Estimates for ideal, clean interfaces

At the ML-r²SCAN+rVV10 level, I4/mmm Pt2Si(112) on P-3m1 Pr2O3(0001) (remark: this method failed a lab check: work of separation) shows a work of separation of 1.44 J/m².

At the ML-r²SCAN+rVV10 level, a film of PtSi(011) on LaRu2(100) shows a work of separation of 3.41 J/m².